Estimates, from a fitted model

# ML-estimated Debye temperature θ_D [K]; ML-estimated thermal conductivity κ [W/(m K)]; ML-estimated formation enthalpy [eV/atom]; ML-estimated volume per atom [Å³/atom]
Fe$_{17}$Ti$_{2}$ | 431 20.0 -0.08 12.21
Yb$_{3}$Ni | 141 1.80 -0.22 29.1
Nb$_{2}$O$_{7}$Yb$_{2}$ | 467 3.11 -3.34 12.06
RbZnAs | 237 3.17 -0.54 28.3
TbBe$_{13}$ | 903 48.8 -0.18 9.63
AgCd$_{4}$Al$_{5}$Se$_{12}$ | 219 1.03 -0.87 25.5
RbMnI$_{3}$ | 112 0.59 -1.18 38.9
TaIr2C2 | 307 19.2 -0.18 11.74